Machine-learning estimates, not calculations

* HfGe2(010) [Cmcm]/HoHg(111) [Pm-3m] junction: ML-r²SCAN+rVV10 work of separation W_sep 2.56 J/m2
* ZrB2(0001) [P6/mmm]/CaCd2Sb2(0001) [P-3m1] junction: ML-r²SCAN+rVV10 (remark: this method failed a lab check: work of separation) work of separation W_sep 2.32 J/m2